As₄Ba₃Nb₂O₁₈ (space group P-1) / ML-r²SCAN / average ħω_LO 49.1 meV
InNScTi₂ (space group P4/mmm) / ML-r²SCAN / ε2 at 0.5 eV excluding the intraband (Drude) term 31.5